Estimated by a model fitted to DFT

At the ML-predicted HSE06 level, the 1NN complex of substitutional Cl on the O site with one Ge atom in an interstitial position in rutile GeO2 [P42/mnm] (remark: shallow levels aren't counted) shows a +5/+3 ionization level above the VBM of 1.87 eV.
According to ML-estimated HSE06, the C-on-As substitution with an interstitial Fe atom as its nearest neighbour in zinc-blende GaAs (remark: shallow levels aren't counted) has a 0/-1 charge-state transition energy above the VBM of 1.14 eV.
According to estimated HSE06, the nearest-neighbour configuration of the Si monovacancy and the Cd_Si substitutional defect in β-Si3N4 [P63/m] (remark: shallow levels aren't counted) has a transition level for -4/-5 relative to the VBM of 3.66 eV.
At the ML-predicted HSE06 level, the Ca_Zr substitutional defect next to the Ge_Zr substitutional defect in zircon-type ZrSiO4 (remark: shallow levels aren't counted) shows a -1/-2 thermodynamic level (from VBM) of 1.15 eV.
According to ML-estimated HSE06, substitutional C on the O sublattice paired with Fe at a Hf site in HfZrO4 [Pc] (an ordered alloy) (remark: shallow levels aren't counted) has an energy of the +2/+1 transition above the valence band top of 3.19 eV.
At the ML-HSE06 level, As on Hf's site next to W on Hf's site in polar orthorhombic HfO2 (remark: shallow levels aren't counted) shows a transition level for 0/-1 relative to the VBM of 3.78 eV.
According to ML-HSE06, a complex of a Br_P substitution and a P vacancy in zinc-blende GaP (remark: shallow levels aren't counted) has an energy of the +3/+1 transition above the valence band top of 0.43 eV.
According to ML-predicted HSE06, a complex of the Cd-on-Al substitution and the Ti_Al substitutional defect at nearest-neighbour separation in wurtzite AlN (remark: shallow levels aren't counted) has a transition level above valence band (-1/-2) of 5.56 eV.
At the ML-predicted HSE06 level, Nb substituting for Ga as a nearest neighbour of Fe substituting for Ga in zinc-blende GaSb [F-43m] (remark: shallow levels aren't counted) shows a ε(0/-1) − E_V of 0.02 eV.
At the ML-estimated HSE06 level, a vacancy of O next to interstitial Cu in sapphire (Al2O3) (remark: shallow levels aren't counted) shows a transition level above valence band (+4/+3) of 1.54 eV.
According to ML-predicted HSE06, substitutional Y on the Ga site paired with substitutional F on the N site at nearest-neighbour distance in wurtzite GaN (remark: shallow levels aren't counted) has a +2/0 charge-state transition energy above the VBM of 2.54 eV.
At the surrogate HSE06 level, lanthanum substituting for zirconium next to a nitrogen interstitial in m-ZrO2 (remark: shallow levels aren't counted) shows a -2/-3 level, VBM-referenced of 3.82 eV.